# Values estimated by a neural network for possibly hypothetical materials (not first-principles results)

Compound & Functional & Remark & Static relative permittivity \\
\hline
amorphous Sb$_{40}$Ge$_{17}$Si$_{39}$Te$_4$ & ML-r²SCAN & a learned potential made the glass & 23.1 \\
amorphous 76ZnO-19.8SiO$_2$-4.2Al$_2$O$_3$ (mol%) & ML-r²SCAN & a learned potential made the glass & 10.2 \\
amorphous As19Ge6Ga3Te72 & ML-r²SCAN & a learned potential made the glass & 28.0 \\
amorphous La44W38Sr18 oxynitride with 50% N & ML-r²SCAN & a learned potential made the glass & 18.9 \\